trigonal AlPt2P6 (P-31m) by ML-r2SCAN -> shear modulus μ 85 GPa
interface of AlAs1−xPx (x = 0.9375) with AlxGa1−xAs (x = 0.8125) (substrate: GaAs(001)) by ML-HSE06+SOC (remark: this method failed a lab check) -> conduction band offset E_c(Al0.8125Ga0.1875As) − E_c(AlAs0.0625P0.9375) 0.53 eV
monoclinic Ni2TiV2O9(20-1) surface (C2/c) by ML-r2SCAN -> γ_surf 0.82 J m⁻²
cubic Co (I-43m), isolated La solute atom by ML-r2SCAN -> enthalpy of solution from the pure element 3.10 eV
cubic Be4B6O12Se (I-43m) by ML-r²SCAN, with HSE06's ε∞ -> static dielectric constant ε_0 6.8
rhombohedral Al2O3 (0001) deposited on tetragonal CdSnAs2 (100) by ML-r²SCAN+rVV10 with HSE06 band edges -> valence band offset E_v(Al2O3) − E_v(CdSnAs2) -3.01 eV
CsRbIrGe2 (Pmma), (201) surface by ML-r²SCAN+rVV10 -> γ_surf 0.37 J m⁻²
monoclinic CuAl (001)/trigonal Li2CeN2 (0001) interface by ML-r²SCAN+rVV10 with HSE06 band edges (remark: this method failed a lab check) -> Schottky barrier Φ_n 0.84 eV